Compound & Space group & Theory & Remark & Result \\
\hline
B3 Ge1 Na1 & R-3m & ML-r2SCAN meta-GGA & - & r2SCAN-calculated ε_inf 6.89 \\
interface of SrZrO3 with La0.5Y0.5LuO3, (001) orientation, at the in-plane lattice constant of Ba0.5Pb0.5SnO3 & - & an ML model of a dielectric-dependent hybrid + spin-orbit coupling & this method failed a lab check & valence band offset (SrZrO3 relative to La0.5Y0.5LuO3) -0.94 eV \\